Estimates, from a fitted model

# ML-estimated band gap [electronvolts]; ML-estimated Debye temperature [K]; ML-estimated melting temperature [K]; ML-estimated thermal conductivity [W/m·K]
Ge2Sb2Te4S: 0.65, 190, 780, 0.497
Sr2CdO2Cu2S2: 2.3, 290, 1499, 1.94
Y0.97Dy0.03VO4: 3.8, 470, 2076, 9.1
GdBiAs2O8: 3.9, 350, 1438, 2.13
InSc4SiSe5: 0.9, 290, 1617, 2.95
K2Sn0.3Si0.7As2S6: 2.1, 210, 780, 0.84
Li2SrSiTe4: 1.7, 180, 1142, 1.14
Sr0.4Zn0.6Bi2Te4: 0.32, 160, 954, 0.58
sodium tetrachlorozincate (Na2ZnCl4): 5.9, 240, 707, 1.19
AgSbO2: 2.6, 210, 944, 1.34
orthorhombic BaZrSe2.74S0.26 (Pnma, No. 62): 1.3, 230, 1647, 0.83
Ba0.75Mg2.25AlHS4: 3.7, 330, 1446, 1.54
Pnma SrCeCuS3: 1.9, 280, 1583, 1.19
In4Te0.08S4.92: 1.1, 210, 1150, 2.03
GaAs0.94P0.06: 1.5, 350, 1401, 16.9
PdBr: 1.3, 160, 759, 8.1